Surrogate-model predictions

According to estimated r2SCAN+rVV10, P3221 SiO2(10-11) on P4mm BaTiO3(110) has a work of separation of 2.69 J/m2.
According to estimated r2SCAN+rVV10, P63/mmc PdTe(10-10) on Pnma Sb2Se3(100) (remark: this method failed a lab check: work of separation) has a work of separation of 0.36 J/m2.
According to estimated r2SCAN+rVV10, the tetragonal Ba2ZrO4(001)/cubic CdTe(100) interface has a work of separation of 0.55 J/m2.
According to estimated r2SCAN+rVV10, the MAX-phase Zr2InN(10-10)/orthorhombic NiSi(001) interface has a work of separation of 2.71 J/m2.
According to estimated r2SCAN+rVV10, K(110) on top of SrSnO3(001) (orthorhombic perovskite type) (remark: this method failed a lab check: a work of adhesion's change between two substrates) has a work of separation of 1.4 J/m2.
At the estimated r2SCAN+rVV10 level, the hexagonal NbAu2(11-20)/orthorhombic ScAlN2(010) [wurtzite (10-10)] interface (remark: this method failed a lab check: work of separation) shows a work of separation of 2.38 J/m2.
According to estimated r2SCAN+rVV10, Cu(111) on BaO-ended BaTiO3(001) (cubic perovskite structure) (remark: this method failed a lab check: a work of adhesion's change between two substrates) has a work of separation of 0.71 J/m2.
According to estimated r2SCAN+rVV10, the monoclinic AlNbO4(20-1)/rhombohedral Sr3P2O8(01-12) interface has a work of separation of 1.07 J/m2.
According to estimated r2SCAN+rVV10, the rock-salt LiH(100)/tetragonal AlInAs2(001) [zincblende (100)] interface has a work of separation of 0.54 J/m2.
According to estimated r2SCAN+rVV10, I41/amd Mo2N(101) on P63/mmc Re(0001) has a work of separation of 5.51 J/m2.
At the estimated r2SCAN+rVV10 level, the HfO2(010) [Pbca]/β-NaN3(01-12) interface shows a work of separation of 0.96 J/m2.
At the estimated r2SCAN+rVV10 level, the cubic LaH2(110)/ilmenite-type CaSnO3(10-14) interface (remark: this method failed a lab check: work of separation) shows a work of separation of 2.1 J/m2.
At the estimated r2SCAN+rVV10 level, the cubic BP(110)/monoclinic Y2SiO5(20-1) interface shows a work of separation of 1.45 J/m2.
According to estimated r2SCAN+rVV10, I4/m Nb5Te4(100) on Pm-3m Cu3Au(110) has a work of separation of 0.97 J/m2.
According to estimated r2SCAN+rVV10, P42/nmc ZrO2(101) on Pna21 ZnCl2(100) has a work of separation of 0.97 J/m2.
At the estimated r2SCAN+rVV10 level, the bcc Ta(111)/tetragonal Ir3Si(101) interface shows a work of separation of 5.53 J/m2.
At the estimated r2SCAN+rVV10 level, C2/m Ga2O3(100) on Fm-3m CaSe(100) shows a work of separation of 0.45 J/m2.
At the estimated r2SCAN+rVV10 level, the hexagonal CaAgP(0001)/rhombohedral Bi2Se3(0001) interface shows a work of separation of 0.69 J/m2.
At the estimated r2SCAN+rVV10 level, Fm-3m YN(100) on Fm-3m ZrO2(110) shows a work of separation of 2.35 J/m2.
At the estimated r2SCAN+rVV10 level, the fluorite-type PtIn2(111)/PbFCl-type LaSF(101) interface (remark: this method failed a lab check: work of separation) shows a work of separation of 0.69 J/m2.
At the estimated r2SCAN+rVV10 level, the trigonal Ta2C(10-10)/CaCu5-type ThIr5(11-21) interface shows a work of separation of 6 J/m2.
According to estimated r2SCAN+rVV10, Sn(100) on Al-ended Ti3AlC2(0001) (312 MAX structure) (remark: this method has passed no lab check, and failed one on pairs that react) has a work of separation of 1.53 J/m2.
At the estimated r2SCAN+rVV10 level, the hexagonal BaNiO3(11-20)/rock-salt LuN(100) interface shows a work of separation of 1.43 J/m2.
According to estimated r2SCAN+rVV10, La(001) on top of Zr-ended SrZrO3(010) (orthorhombic perovskite type) (remark: this method failed a lab check: a work of adhesion's change between two substrates) has a work of separation of 1.67 J/m2.
According to estimated r2SCAN+rVV10, the tetragonal NbP(101)/TaN(11-20) [P-6m2] interface has a work of separation of 3.16 J/m2.
At the estimated r2SCAN+rVV10 level, Sn(100) on top of V2C(110) (ζ-Fe2N type) (remark: this method has passed no lab check, and failed one on pairs that react) shows a work of separation of 2.73 J/m2.
At the estimated r2SCAN+rVV10 level, Cr(110) on top of YTaO4(010) (M′-fergusonite type) (remark: this method failed a lab check: a work of adhesion's change between two substrates) shows a work of separation of 1.48 J/m2.
At the estimated r2SCAN+rVV10 level, Pm-3m TmAu(100) on Pnma TiSi(210) shows a work of separation of 2.66 J/m2.
At the estimated r2SCAN+rVV10 level, the olivine-type Ca2GeO4(101)/cubic Li2S(111) interface shows a work of separation of 1.28 J/m2.
According to estimated r2SCAN+rVV10, Im-3m Cr(110) on Fm-3m Au(100) has a work of separation of 3.88 J/m2.
At the estimated r2SCAN+rVV10 level, the tetragonal Cr5B3(001)/tetragonal NbAs(001) interface shows a work of separation of 5.21 J/m2.
At the estimated r2SCAN+rVV10 level, P-31c Ti6O(0001) on Pnnm CuSe2(101) shows a work of separation of 4.36 J/m2.